formula, theory, interface energy [J/m^2]
V2C on Si(110), ML-r2SCAN meta-GGA, 1.28
Pt5Ga3/BeTe(001) Schottky junction, ML-r2SCAN meta-GGA, 0.70
V3Pt/Ga2AsSb(110) Schottky junction, ML-r2SCAN meta-GGA, 0.94
HfNi2Si2/Si(110) Schottky junction, ML-r2SCAN meta-GGA, 1.26
Ba on CdSe(000-1), ML-r2SCAN meta-GGA, -4.20
PtTe/Ge(111) Schottky junction, ML-r2SCAN meta-GGA, 0.20
GdSi/AlGaN2(0001) Schottky junction, ML-r2SCAN meta-GGA, 0.58
ErGa2 on CdZnTe2(001), ML-r2SCAN meta-GGA, 0.06
FeB4/β-Ga2O3(001) Schottky junction, ML-r2SCAN meta-GGA, 1.97
Er3Si5/GaSb(110) Schottky junction, ML-r2SCAN meta-GGA, 0.15
Nb3Ge on Ga2AsP(110), ML-r2SCAN meta-GGA, 0.54
La2Ni3/6H-SiC(000-1) Schottky junction, ML-r2SCAN meta-GGA, 0.85
NbH2/c-BN(001) Schottky junction, ML-r2SCAN meta-GGA, 3.34
Mn5Ge3/β-Ga2O3(001) Schottky junction, ML-r2SCAN meta-GGA, 2.58
NbSi2/N-terminated diamond(111) Schottky junction, ML-r2SCAN meta-GGA, 5.07
Zr5Pb3/GaP(001) Schottky junction, ML-r2SCAN meta-GGA, -0.47
RhSi/Cd2SeTe(110) Schottky junction, ML-r2SCAN meta-GGA, 1.28
YC2 on O-terminated diamond(001), ML-r2SCAN meta-GGA, -3.84
ScIr/AlSb(001) Schottky junction, ML-r2SCAN meta-GGA, 0.56
HfZn2/β-Ga2O3(100) Schottky junction, ML-r2SCAN meta-GGA, -1.89
AgZn on AlGaAs2(110), ML-r2SCAN meta-GGA, 0.82
LaIr5/diamond(001) Schottky junction, ML-r2SCAN meta-GGA, 3.53
"PtCoO2/Si(110) Schottky junction, with Pd segregated at the interface", ML-r2SCAN meta-GGA, -4.38
"TaNi2Ga on Si(001), with segregated As", ML-r2SCAN meta-GGA, 0.56